ML estimates for materials that may not exist (not calculations).

crystal, symmetry, system, functional, remark, result
RuAl(110) on SrMoO4(001) (scheelite structure), -, -, ML-r2SCAN+rVV10 with HSE06 band edges, -, electron injection barrier 0.94 eV
KVO2(OH)2, No. 19, -, ML-HSE06, -, predicted bandgap 5.17 eV
HgSr2O3, No. 166, "neutral oxygen-site vacancy, O-rich chemical potentials", ML-r²SCAN, -, ΔEf 3.02 eV
LaGa0.75Sc0.25O3/NaSbO3 on LSAT(001), -, -, an ML model of a dielectric-dependent hybrid+SOC, this method failed a lab check, electron barrier from LaGa0.75Sc0.25O3 into NaSbO3 -3.75 eV
amorphous aluminum hafnium gallium oxide (Al0.46Hf0.35Ga0.19O1.675), -, -, ML-r2SCAN+rVV10, a learned potential made the glass, elastic modulus 145 GPa
BeCN2, No. 33, (120) slab, an ML model of the study of adsorption in HSE06 (starting from r2SCAN's structures), -, ΔE_S* (HSE06) 0.70 eV
"orthorhombic SrZrO3 (010)/monoclinic BiVO4 (110) heterojunction, lattice match 2", -, -, ML-r2SCAN+rVV10 with HSE06 band edges, -, hole barrier from SrZrO3 into BiVO4 -0.25 eV
"amorphous HfO2 with a crystalline Zr3W overlayer, with 2 interfacial O atoms per nm²", -, -, ML-r²SCAN, a learned potential made the glass; this method failed a lab check, effective metal work function 3.59 eV
film of Gd5Si3 on AlGaN2 (10-10), -, -, ML-r2SCAN with HSE06 band edges, this method failed a lab check; 4f levels left out, electron injection barrier 1.60 eV
C11H5N3O4, No. 7, -, ML-r²SCAN, -, high-frequency dielectric constant 3.51
Ta3Ir4Al, P4/mmm, -, ML-r²SCAN, -, predicted bandgap 0.00 eV
"interface of Al0.75Ga0.25As0.6875Sb0.3125 with In0.375Ga0.625P, pseudomorphic on GaAs(001)", -, -, ML-HSE06+SOC, this method failed a lab check, electron barrier from Al0.75Ga0.25As0.6875Sb0.3125 into In0.375Ga0.625P 0.04 eV